ML-r2SCAN gives V8Rh3Pd in P4/mmm a Js of 0.040 T. ML-r2SCAN gives Ge₂SnAg₂ in P4/mbm, No. 127 a reflectance at 633 nm of 76.0 %. ML-r2SCAN predicts that Sr₄Y₆Ti₉Os₂O₃₇ in P1̄, No. 2 has an elastic anisotropy index Aᵁ of 0.36. ML-r²SCAN+SOC predicts that Pb₃Sb₂Te₂Se₄ in R3̄m, No. 166 has a spin-splitting energy ΔE (CB) of 0.0 meV. ML-r²SCAN+rVV10, against HSE06's band edges predicts that a Coᵢ center in InP in P6₃mc, No. 186 has a depth of the defect's deepest level from the nearer band edge of 0.394 eV. ML-r2SCAN predicts that Ca₂CuPt₃Al₄ in Pm, No. 6 has a vt of 1.84 km/s. ML-r2SCAN predicts that Ca3InAs3 in Pnma has a largest phonon DOS gap of 0 cm⁻¹. ML-r2SCAN gives Y2FN in Cmcm a C44 of 60.9 GPa. ML-r²SCAN+rVV10 predicts that Ba₂PdCuBi₄ in Amm2, No. 38 has a mean ε2 over 800–2500 nm (interband only, no Drude term) of 23.8. ML-r²SCAN shifted to the HSE06 gap predicts that InBi2TaO7 in Imma has a zero-frequency electronic refractive index of 2.36. ML-r²SCAN+U predicts that CdNiF₅ in I4/m, No. 87 has a predicted band gap with SOC of 1.45 eV. ML-r2SCAN gives Cs₂Se₂O₇ in C2/c, No. 15 a highest longitudinal-optic mode frequency at the Brillouin zone centre of 970 cm⁻¹. ML-r2SCAN predicts that BaFe2As2 in I4/mmm has an ε2 at 633 nm of 16.5. ML-r²SCAN+U gives Mn₂FeRuO₆ in R3, No. 146 (300 K) a frequency at which the normalised accumulated lattice thermal conductivity reaches 50% of 70.7 cm⁻¹. ML-r²SCAN+SOC gives RbK(H6TeO6)(SO4) in P21/c a spin-splitting energy ΔE (CB) of 0.0 meV. ML-r2SCAN gives La2SrO4 in Cmce a mean LO phonon frequency ωLO of 55.4 meV. ML-PBEsol gives V₅As₄Te in I4mm, No. 107 a V/N of 16.0 Å3/atom. ML-r²SCAN+U gives Mn₂V₃GaO₉ in Pc, No. 7 (300 K) a heat-capacity-weighted phonon–phonon linewidth in per cent of frequency of 2.15. ML-r²SCAN+rVV10 gives Sc₃AlTe₂O₄ in P1̄, No. 2 a V/N of 16.8 Å3/atom. ML-r²SCAN+rVV10 predicts that V3Te2Se4 in P3m1 has a largest sphere-integrated spin magnetisation of 1.17 μ_B. ML-r2SCAN gives V₁₁Al in Immm, No. 71 an energy by which FM order is favored over the best competing order of -9 meV per magnetic atom. ML-r2SCAN gives La12AlSi6 in Im-3 a ρ0 × λ of 47.8 ×10⁻¹⁶ Ω m². ML-r2SCAN gives Ta9Cu in C2/m a density of states at the Fermi energy including spin-orbit interaction of 0.99 per eV per atom. ML-r²SCAN shifted to the HSE06 gap gives KHg(HF2)F4 in P-1 an absorption threshold for vertical transitions at α = 10 μm⁻¹ of 3.01 eV. ML-r2SCAN gives Mg₅Zn₂TeO₁₀ in R3m, No. 160 an E_coh per atom of 4.60 eV atom⁻¹. ML-r²SCAN+rVV10 gives In₄Bi₃Sb in P4̄3m, No. 215 an ε2 at 633 nm of 15.2. ML-r2SCAN predicts that BaAl₄O₇ in Pc, No. 7 has an intensity of the strongest IR band of 765 km/mol. ML-r²SCAN+rVV10 gives RhSe₄ in P2₁/c, No. 14 an optical dielectric constant (real part, 633 nm) of 11.5. ML-r2SCAN predicts that Zr₃Bi in I4̄, No. 82 has a ρ0 × λ of 55.0 ×10⁻¹⁶ Ω m². ML-r2SCAN gives Pt₂SnIn₄ in R3̄m, No. 166 an unscreened Drude plasma energy of 5.95 eV. ML-r2SCAN predicts that MnOsAl3 in I4mm has a vt of 3.41 km/s. ML-r2SCAN gives Sc₂SiBr₂ in R3̄m, No. 166 an E_coh per atom of 4.56 eV atom⁻¹.